Predictions of a model fitted to DFT (not calculations):

amorphous Ge16Si14Se54Te16 by ML-r²SCAN (remark: a learned potential made the glass) => static relative permittivity 9
amorphous Si69Al25Ca6 oxide by ML-r²SCAN with HSE06's shift (remark: a learned potential made the glass; this method failed a lab check) => estimated Tauc-plot optical bandgap 6.8 eV